- CaMg3Rh4 (P4/mmm, no. 123): ML-DFT (r2SCAN) plasma frequency 6.07 eV